Q: What does ML-r²SCAN with HSE06 band edges give for Sb-site Fe (Fe_Sb) in Ge₂Sb₂S₇ (No. 43) (remark: further charges may be stable)?
A: The (0/-1) charge transition level above the VBM is 1.37 eV.

Task: estimate the ML-r²SCAN+rVV10 with HSE06 band edges result for Rb vacancy in RbKO (Pnma) (remark: further charges may be stable).
Answer: (0/-1) charge transition level above the VBM 0.93 eV

Task: estimate the ML-HSE06 hybrid DFT result for N on O's site in BiSc(BO3)2 (R-3) (remark: further charges may be stable).
Answer: (0/-1) charge transition level above the VBM 1.52 eV

Task: estimate the ML-HSE06 hybrid DFT result for Sn-site Ta (Ta_Sn) in tin sulfide SnS (No. 62) (remark: further charges may be stable).
Answer: (0/-1) charge transition level above the VBM 1.17 eV

Task: estimate the ML-r²SCAN with HSE06 band edges result for Co on Si's site in LiSi2N3 (Cmc21) (remark: further charges may be stable).
Answer: (0/-1) charge transition level above the VBM 1.86 eV

Q: What does ML-HSE06 hybrid DFT give for a H interstitial defect (Hᵢ) in potassium copper telluride KCu₃Te₂ (No. 12) (remark: further charges may be stable)?
A: The (0/-1) charge transition level above the VBM is 0.29 eV.

Task: estimate the ML-r²SCAN with HSE06 band edges result for a Rh interstitial (Rhᵢ) in rhodium fluoride RhF₃ (No. 167) (remark: further charges may be stable).
Answer: (0/-1) charge transition level above the VBM 2.82 eV

Task: estimate the ML-r²SCAN with HSE06 band edges result for Zn-site Co (Co_Zn) in strontium zinc oxide Sr₅ZnO₆ (No. 12) (remark: further charges may be stable).
Answer: (0/-1) charge transition level above the VBM 3.78 eV

Task: estimate the ML-DD-RSH-CAM result for Se-site F (F_Se) in barium selenide BaSe₃ (No. 113) (remark: further charges may be stable).
Answer: (0/-1) charge transition level above the VBM 0.81 eV

Q: What does ML-HSE06 hybrid DFT give for a P vacancy (V_P) in tin phosphide Sn₃P₄ (No. 215) (remark: further charges may be stable)?
A: The (0/-1) charge transition level above the VBM is 0.70 eV.

Q: What does ML-HSE06 hybrid DFT give for Sn on Sb's site in SbO(VO4) (P212121) (remark: further charges may be stable)?
A: The (0/-1) charge transition level above the VBM is 1.05 eV.

Q: What does ML-r²SCAN with HSE06 band edges give for a Ge vacancy (V_Ge) in KCuGeAsP₅ (No. 156) (remark: further charges may be stable)?
A: The (0/-1) charge transition level above the VBM is 0.30 eV.

Q: What does ML-HSE06 hybrid DFT give for a Co vacancy (V_Co) in lithium cobalt oxide Li₅CoO₄ (No. 13) (remark: further charges may be stable)?
A: The (0/-1) charge transition level above the VBM is 1.35 eV.

Task: estimate the ML-HSE06 hybrid DFT result for Be on Ga's site in GaAl2N3 (Cm) (remark: further charges may be stable).
Answer: (0/-1) charge transition level above the VBM 0.74 eV

Task: estimate the ML-r²SCAN+rVV10 with HSE06 band edges result for Ca-site C (C_Ca) in calcium zinc arsenide Ca₂Zn₂As₃ (No. 12) (remark: further charges may be stable).
Answer: (0/-1) charge transition level above the VBM 0.38 eV

Q: What does ML-HSE06 hybrid DFT give for interstitial O in I4SiO4 (P42/n) (remark: further charges may be stable)?
A: The (0/-1) charge transition level above the VBM is 1.05 eV.

Task: estimate the ML-HSE06 hybrid DFT result for Li on Sr's site in SrAl4O7 (C2/c) (remark: further charges may be stable).
Answer: (0/-1) charge transition level above the VBM 0.72 eV

Task: estimate the ML-DD-RSH-CAM result for Mg on Ga's site in La3GaO6 (Cmc21) (remark: further charges may be stable).
Answer: (0/-1) charge transition level above the VBM 1.88 eV

Task: estimate the ML-r²SCAN with HSE06 band edges result for a Cl interstitial (Clᵢ) in cesium cadmium chloride Cs₆CdCl₈ (No. 225) (remark: further charges may be stable).
Answer: (0/-1) charge transition level above the VBM 1.93 eV

Task: estimate the ML-r²SCAN+rVV10 with HSE06 band edges result for Se-site N (N_Se) in ordered WSe₀.₅S₁.₅ (No. 6) (remark: further charges may be stable).
Answer: (0/-1) charge transition level above the VBM 0.12 eV

Task: estimate the ML-PBE0 result for O-site N (N_O) in gallium oxide Ga₂O₃ (No. 12) (remark: further charges may be stable).
Answer: (0/-1) charge transition level above the VBM 3.43 eV

Q: What does ML-HSE06 hybrid DFT give for a W vacancy (V_W) in tungsten nitride WN₂ (No. 194) (remark: further charges may be stable)?
A: The (0/-1) charge transition level above the VBM is 0.73 eV.

Q: What does ML-r²SCAN with HSE06 band edges give for Si-site In (In_Si) in Cu₂HgSiSe₃S (No. 8) (remark: further charges may be stable)?
A: The (0/-1) charge transition level above the VBM is 0.04 eV.

Q: What does ML-r²SCAN+rVV10 with HSE06 band edges give for Li on Ca's site in CaIn2S4 (Cccm) (remark: further charges may be stable)?
A: The (0/-1) charge transition level above the VBM is 0.48 eV.